Estimates, from a fitted model

ML-estimated enthalpy of formation [eV per atom]:
Cl5Y, -1.82
HOPr, -2.39
Bi3O14Ru2Tb2V, -2.09
H6Mo, 0.20
BaO6, -0.81
C6Cu, 0.33
N2S3Y4, -2.22
F6K2Os (P-3m1), -2.49
LiTa2As3F22, -2.64
GaMgO4Y, -3.14
BaMg(SiO3)2, -3.32
Na2S3, -0.84
Cu8.21Nd8.21Si4, -0.49
F5GaNa2, -3.04
Ba3P5, -1.03
In2Pd, -0.48
As3FeGe2 (Immm), -0.13
Pd5Si3, -0.65
TmSbS4, -1.05
BaCGa2O6, -2.33
Na2Se3Si, -1.03
CeFeO3, -2.88
BCr6, -0.11
FeS3Tb, -1.46
B3Ca2F24Mo2Na3, -3.11
Co3.18Mo9.82, 0.00
Nb2Ni2O7, -2.29
O12SSb2Sr3W, -2.39
Ni2TiY, -0.36
ISeTb, -1.92
Br3C2NS2, 0.17
SnW3, 0.18